compound; functional; remark; result
NaTa0.25Sb0.75O3/BaTi0.25Ge0.75O3 heterostructure, coherently strained to (001)-oriented CaZr0.5Hf0.5O3; an ML model of a dielectric-dependent hybrid with spin–orbit coupling; this method failed a lab check; barrier height for holes going from NaTa0.25Sb0.75O3 to BaTi0.25Ge0.75O3 -0.69 eV
K0.5Na0.5TaO3/SrHf0.5Ti0.5O3 heterostructure, coherently strained to (001)-oriented NdGaO3; an ML model of a dielectric-dependent hybrid with spin–orbit coupling; this method failed a lab check; barrier height for holes going from K0.5Na0.5TaO3 to SrHf0.5Ti0.5O3 -0.11 eV
β-AlIn0.25Ga0.75O3/β-Ga2O3 on β-Al0.25In0.25Ga1.5O3(001); an ML model of a dielectric-dependent hybrid with spin–orbit coupling; this method failed a lab check; barrier height for holes going from β-AlIn0.25Ga0.75O3 to β-Ga2O3 -0.15 eV
lanthanum gallate/Ba0.5Sr0.5TiO3 heterostructure, coherently strained to (001)-oriented LaInO3; an ML model of a dielectric-dependent hybrid with spin–orbit coupling; this method failed a lab check; barrier height for holes going from LaGaO3 to Ba0.5Sr0.5TiO3 -0.33 eV
lanthanum scandate/PbZr0.75Sn0.25O3 heterostructure, coherently strained to (001)-oriented La0.5Y0.5Al0.5Lu0.5O3; an ML model of a dielectric-dependent hybrid with spin–orbit coupling; this method failed a lab check; barrier height for holes going from LaScO3 to PbZr0.75Sn0.25O3 -0.63 eV
β-Al0.5In0.25Ga1.25O3/β-Al0.5Ga1.5O3 heterostructure, coherently strained to (001)-oriented β-Al0.75In0.5Ga0.75O3; an ML model of a dielectric-dependent hybrid with spin–orbit coupling; this method failed a lab check; barrier height for holes going from β-Al0.5In0.25Ga1.25O3 to β-Al0.5Ga1.5O3 0.02 eV
β-Al1.5In0.5O3/β-Al1.25In0.25Ga0.5O3 heterostructure, coherently strained to (001)-oriented β-AlIn0.5Ga0.5O3; an ML model of a dielectric-dependent hybrid with spin–orbit coupling; this method failed a lab check; barrier height for holes going from β-Al1.5In0.5O3 to β-Al1.25In0.25Ga0.5O3 -0.08 eV
Ba0.5Sr0.5Zr0.5Ti0.5O3/potassium niobate heterostructure, coherently strained to (001)-oriented YLuO3; an ML model of a dielectric-dependent hybrid with spin–orbit coupling; this method failed a lab check; barrier height for holes going from Ba0.5Sr0.5Zr0.5Ti0.5O3 to KNbO3 -0.29 eV
SrHf0.5Sn0.5O3/potassium tantalate heterostructure, coherently strained to (001)-oriented SrHf0.75Sn0.25O3; an ML model of a dielectric-dependent hybrid with spin–orbit coupling; this method failed a lab check; barrier height for holes going from SrHf0.5Sn0.5O3 to KTaO3 -0.64 eV
Ba0.5Pb0.5Hf0.5Ti0.5O3/BaHf0.25Ti0.75O3 heterostructure, coherently strained to (001)-oriented KTaO3; an ML model of a dielectric-dependent hybrid with spin–orbit coupling; this method failed a lab check; barrier height for holes going from Ba0.5Pb0.5Hf0.5Ti0.5O3 to BaHf0.25Ti0.75O3 0.70 eV
β-Al0.75In0.5Ga0.75O3/β-Al1.25In0.5Ga0.25O3 heterostructure, coherently strained to (010)-oriented β-Al1.5In0.5O3; an ML model of a dielectric-dependent hybrid with spin–orbit coupling; this method failed a lab check; barrier height for holes going from β-Al0.75In0.5Ga0.75O3 to β-Al1.25In0.5Ga0.25O3 0.20 eV
β-Al0.5Ga1.5O3/β-Al1.25In0.25Ga0.5O3 heterostructure, coherently strained to (−201)-oriented β-Al1.5Ga0.5O3; an ML model of a dielectric-dependent hybrid with spin–orbit coupling; this method failed a lab check; barrier height for holes going from β-Al0.5Ga1.5O3 to β-Al1.25In0.25Ga0.5O3 0.00 eV
KTa0.5Sb0.5O3/potassium tantalate heterostructure, coherently strained to (001)-oriented GdScO3; an ML model of a dielectric-dependent hybrid with spin–orbit coupling; this method failed a lab check; barrier height for holes going from KTa0.5Sb0.5O3 to KTaO3 -0.30 eV
PbHf0.25Ti0.75O3/NaTaO3 on KNbO3(001); an ML model of a dielectric-dependent hybrid with spin–orbit coupling; this method failed a lab check; barrier height for holes going from PbHf0.25Ti0.75O3 to NaTaO3 1.07 eV
PbTiO3/LaGaO3 on Ba0.5Pb0.5Hf0.25Ti0.75O3(001); an ML model of a dielectric-dependent hybrid with spin–orbit coupling; this method failed a lab check; barrier height for holes going from PbTiO3 to LaGaO3 1.12 eV
lanthanum scandate/K0.5Na0.5Ta0.5Nb0.5O3 heterostructure, coherently strained to (001)-oriented CaHfO3; an ML model of a dielectric-dependent hybrid with spin–orbit coupling; this method failed a lab check; barrier height for holes going from LaScO3 to K0.5Na0.5Ta0.5Nb0.5O3 -0.04 eV
SrTiO3/BaZr0.5Ti0.5O3 on YScO3(001); an ML model of a dielectric-dependent hybrid with spin–orbit coupling; this method failed a lab check; barrier height for holes going from SrTiO3 to BaZr0.5Ti0.5O3 0.41 eV
Sr0.5Pb0.5Zr0.25Ti0.75O3/Ba0.5Pb0.5Hf0.75Ti0.25O3 on CaZr0.75Ti0.25O3(001); an ML model of a dielectric-dependent hybrid with spin–orbit coupling; this method failed a lab check; barrier height for holes going from Sr0.5Pb0.5Zr0.25Ti0.75O3 to Ba0.5Pb0.5Hf0.75Ti0.25O3 0.29 eV
Sr0.5Pb0.5Zr0.25Sn0.75O3/BaHf0.75Sn0.25O3 heterostructure, coherently strained to (001)-oriented LaScO3; an ML model of a dielectric-dependent hybrid with spin–orbit coupling; this method failed a lab check; barrier height for holes going from Sr0.5Pb0.5Zr0.25Sn0.75O3 to BaHf0.75Sn0.25O3 1.02 eV
Sr0.5Ca0.5ZrO3/potassium niobate heterostructure, coherently strained to (001)-oriented PrScO3; an ML model of a dielectric-dependent hybrid with spin–orbit coupling; this method failed a lab check; barrier height for holes going from Sr0.5Ca0.5ZrO3 to KNbO3 -0.61 eV
β-In0.5Ga1.5O3/β-Al0.75In0.5Ga0.75O3 heterostructure, coherently strained to (001)-oriented β-Al0.5Ga1.5O3; an ML model of a dielectric-dependent hybrid with spin–orbit coupling; this method failed a lab check; barrier height for holes going from β-In0.5Ga1.5O3 to β-Al0.75In0.5Ga0.75O3 0.03 eV
calcium stannate/BaZr0.5Sn0.5O3 heterostructure, coherently strained to (001)-oriented LaScO3; an ML model of a dielectric-dependent hybrid with spin–orbit coupling; this method failed a lab check; barrier height for holes going from CaSnO3 to BaZr0.5Sn0.5O3 -0.12 eV
β-Al1.5In0.25Ga0.25O3/β-Al1.25In0.25Ga0.5O3 on β-Al0.25Ga1.75O3(−201); an ML model of a dielectric-dependent hybrid with spin–orbit coupling; this method failed a lab check; barrier height for holes going from β-Al1.5In0.25Ga0.25O3 to β-Al1.25In0.25Ga0.5O3 -0.06 eV
lanthanum indate/bismuth scandate heterostructure, coherently strained to (001)-oriented BiIn0.5Y0.5O3; an ML model of a dielectric-dependent hybrid with spin–orbit coupling; this method failed a lab check; barrier height for holes going from LaInO3 to BiScO3 -0.55 eV